Surrogate-model predictions

With estimated r2SCAN+rVV10, we obtain for YSF(0001) with a TiSi2(001) [Fddd] overlayer (remark: this method failed a lab check: work of separation) an ideal work of separation (W_sep) of 0.91 J/m2.

With estimated r2SCAN+rVV10, we obtain for TaO2(100) with a ScNi2(111) overlayer an ideal work of separation (W_sep) of 2.61 J/m2.

Calculations on CoAl(110) on Y-ended YB2(11−21) (aluminium diboride structure) with estimated r2SCAN+rVV10 (remark: this method has passed no lab check, and failed one on pairs that react) yield a separation work of 1.89 J/m2.

Calculations on Pm-3m HoTl(111) on F-43m Li2AgSb(110) with estimated r2SCAN+rVV10 (remark: this method failed a lab check: work of separation) yield an ideal work of separation (W_sep) of 1.38 J/m2.

Calculations on Y(0001) bonded to Li3PO4(110) with estimated r2SCAN+rVV10 (remark: this method failed a lab check: a work of adhesion's change between two substrates) yield a separation work of 0.79 J/m2.

Calculations on CdBr2(0001) [4H polytype] with an YF3(101) overlayer with estimated r2SCAN+rVV10 yield an ideal work of separation (W_sep) of 0.23 J/m2.

With estimated r2SCAN+rVV10, we obtain for Cd(0001) on ZrO2(001) (tetragonal zirconia structure) (remark: this method failed a lab check: a work of adhesion's change between two substrates) a separation work of 0.55 J/m2.

With estimated r2SCAN+rVV10, we obtain for I4/mmm In(101) on F-43m BAs(111)A (remark: this method failed a lab check: work of separation) an ideal work of separation (W_sep) of 1.56 J/m2.

Calculations on HfS2(0001) with a TiTc(111) overlayer with estimated r2SCAN+rVV10 (remark: this method failed a lab check: work of separation) yield an ideal work of separation (W_sep) of 1.96 J/m2.

Calculations on ZnAs(001) with a TaO2(101) overlayer with estimated r2SCAN+rVV10 (remark: this method failed a lab check: work of separation) yield an ideal work of separation (W_sep) of 1.17 J/m2.

Calculations on RuTe2(111) with a Ta3B2(110) overlayer with estimated r2SCAN+rVV10 (remark: this method failed a lab check: work of separation) yield an ideal work of separation (W_sep) of 3.12 J/m2.

With estimated r2SCAN+rVV10, we obtain for SiGe(110) with a HfB2(10-11) overlayer (remark: this method failed a lab check: work of separation) an ideal work of separation (W_sep) of 2.55 J/m2.

Calculations on Sc2C(0001) with a PtSb(10-10) overlayer with estimated r2SCAN+rVV10 yield an ideal work of separation (W_sep) of 2.73 J/m2.

Calculations on Fm-3m Co2MnSn(110) on Cmcm CrB(111) with estimated r2SCAN+rVV10 yield an ideal work of separation (W_sep) of 4.13 J/m2.

With estimated r2SCAN+rVV10, we obtain for K3Sb(10-10) with a Sm(0001) overlayer (remark: this method failed a lab check: work of separation) an ideal work of separation (W_sep) of 0.49 J/m2.

With estimated r2SCAN+rVV10, we obtain for cubic CdS(110) with a Ba2In2O5(100) overlayer an ideal work of separation (W_sep) of 1.56 J/m2.